Machine-learning estimates, not calculations

## diamond (C), Mg-Br pair (Mg_C–Br_C)
ML-estimated HSE results
pairing energy for (Br_C-Mg_C)⁻¹ from Br_C⁺¹ + Mg_C⁻² (energy cost of separating the pair): 4.65 eV

## diamond-cubic Ge, I interstitial migration, q = -1
ML-predicted r²SCAN results
migration barrier: 1.35 eV

## monoclinic ordered Hf0.5Zr0.5O2 (space group No. 7), Zn-Si pair (Zn_Hf–Si_Hf), ordered alloy phase
ML-estimated HSE results
remark: shallow levels aren't counted
(+2/+1) charge transition level above the VBM: 0.39 eV

## tetragonal SnO, C interstitial migration, q = +2
ML-estimated r²SCAN results
migration barrier: 1.07 eV

## wurtzite AlN (space group No. 186), Sn-Ag pair (Sn_Al–Ag_Al)
ML-estimated HSE results
pairing energy for (Ag_Al-Sn_Al)⁺¹ from Ag_Al⁰ + Sn_Al⁺¹ (energy cost of separating the pair): 0.18 eV

## zinc-blende ZnSe (space group No. 216), Sr-Fe pair (Sr_Zn–Fe_Zn)
ML-HSE results
pairing energy for (Fe_Zn-Sr_Zn)⁰ from Fe_Zn⁰ + Sr_Zn⁰ (energy cost of separating the pair): 0.11 eV

## alpha-BeO, La-F pair (La_Be–F_O)
ML-estimated HSE results
pairing energy for n-type limit, EF = Ec (energy cost of separating the pair): 3.18 eV

## CuAu-I ordered InGaAs2 (space group P-4m2), F on As's site next to interstitial C, an ordered alloy
ML-HSE results
remark: shallow levels aren't counted
(+2/+1) charge transition level above the VBM: 0.38 eV